A fitted model's guesses for materials that may not exist (not first-principles results):

According to ML-r2SCAN, Au2Ga2TeS3 in C2 has a ΔEf of -0.40 eV atom⁻¹.
According to ML-r²SCAN+rVV10, CsZnZrTe3 in P21/m has a ΔEf of -1.00 eV atom⁻¹.
According to ML-r2SCAN, FrIF6 in Pbca has a ΔEf of -2.07 eV atom⁻¹.
At the ML-r2SCAN level, Sr4Mg4Ga3Ag3 in P21 shows a ΔEf of -0.30 eV atom⁻¹.
At the ML-r2SCAN level, Ca2Y3Pt4 in P21/c shows a ΔEf of -1.14 eV atom⁻¹.
At the ML-r²SCAN+D4 level, Ba2Sc2Te5 in Immm shows a ΔEf of -1.69 eV atom⁻¹.
At the ML-r²SCAN+rVV10 level, Fe2GaAcTe4 in I-4 shows a ΔEf of -0.54 eV atom⁻¹.
According to ML-r2SCAN, In7Sb in Fm-3m has a ΔEf of 0.05 eV atom⁻¹.
According to ML-r2SCAN, Ag5LaO4 in Immm has a ΔEf of -0.95 eV atom⁻¹.
According to ML-r²SCAN+U+rVV10, Tl3UBr6 in P21/c has a ΔEf of -1.28 eV atom⁻¹.
At the ML-r²SCAN+rVV10 level, K2Sn2S3 in C2/m shows a ΔEf of -0.93 eV atom⁻¹.
At the ML-r2SCAN level, LuDyN4 in C2/m shows a ΔEf of -1.18 eV atom⁻¹.
At the ML-r²SCAN+D4 level, Ba4FePaO8 in Pnma shows a ΔEf of -3.10 eV atom⁻¹.
According to ML-r2SCAN, YSc3Al4 in Cmcm has a ΔEf of -0.45 eV atom⁻¹.
According to ML-PBEsol, LiBi2 in Fmm2 has a ΔEf of -0.20 eV atom⁻¹.
According to ML-r2SCAN, ZnMn4S8 in P63/mmc has a ΔEf of -0.78 eV atom⁻¹.